Estimates, from a fitted model

ML-estimated fundamental gap [eV]
Fe0.97Sb0.03O: 1.44
RbAg5(PSe4)2: 1.81
Ga0.5Sb1.5Te0.15: 0.56
Ba2NbGaO6 (I4/m): 3.73
LiLaSe2 (R-3m): 2.63
KB3As2S10: 2.75
Dy2Li3Ga3S9: 3.10
CsK2P: 1.14
Sr1.94Ca0.06Ge: 0.94
BaCdGeSe4: 2.55
CsPb0.9Ge0.1Br3: 2.22
Ca3S6W: 1.97
Eu3MgZn6SiAs8: 1.01
NdMgAsO: 1.99
RbAs0.8P0.2H2O4: 5.42
rhombohedral TlPrS2 (No. 166): 2.02
Ca4SiAs4: 1.34
Cu1.92Zn0.98Ge0.18Sn0.6375Si0.2125Se4: 1.21
Mg3W0.94Mo0.06N4 (Pmn21): 3.43
Sb2Se1.34S1.66: 1.40
monoclinic LaO2 (No. 15): 4.49
CeErSe3: 1.11
diyttrium triselenide (Y2Se3): 2.22
HfS0.76Se1.24: 1.46
InP0.97As0.03: 1.33
SnCl4: 4.64
ordered BeSn0.5Si0.5P2: 1.79
Ca2LaSbO6: 4.11
SrCoCl4O12: 4.27
Bi3IS7Sb2: 1.27
Li2CdGeTe4: 1.11
K7TaO6: 3.63